# Machine-learning estimates for real and hypothetical materials (not calculations)

Calculations on zinc at the magnesium position in chalcopyrite MgGeP$_{2}$ with ML-r2SCAN with HSE06 band edges (remark: further charges may be stable) yield a transition level above valence band (0/-1) of 2.35 eV.
Calculations on the (10-10) surface of Sr4Zn3Mn3Sn17 in P63/mmc with ML-r²SCAN yield a surface energy of 0.57 J/m2.
Calculations on LiZn2AlS4 in Pmn21 with ML-r²SCAN yield a shear modulus of 29.0 GPa.
With ML-r2SCAN+D3, we obtain for amorphous Ge$_{0.13}$S$_{0.87}$ (remark: a learned potential made the glass) a predicted gap without tail states of 2.48 eV.